Crystal & Space group & System & Method & Remark & Result \\
\hline
BeAu/AlGaN$_2$(000$\bar{1}$) & - & - & ML-r2SCAN with HSE06 band edges & this method failed a lab check & n-type SBH 2.15 eV \\
Ti$_2$FePtSn$_2$ & I$\bar{4}$2d, #122 & iron vacancy (VFe) & ML-r2SCAN with HSE06 band edges & further charges may be stable & trap level E$_t$ − E$_v$ (+1/0) 0.86 eV \\
strontium oxide (100) (Fm$\bar{3}$m) covered by lanthanum rhodate (001) (Pnma) & - & - & ML-r2SCAN+rVV10 & this method failed a lab check & work per unit area to separate the interface into two free surfaces 1.03 J/m^2 \\
Si8BC8Sb & P3m1 & - & ML-r2SCAN+rVV10 & - & shear modulus 156 GPa \\